{"compound": "LaNi3 on Si(001), with segregated Hf", "method": "ML-r2SCAN with HSE06 band edges", "remark": "this method failed a lab check", "n-type SBH [eV]": 0.25}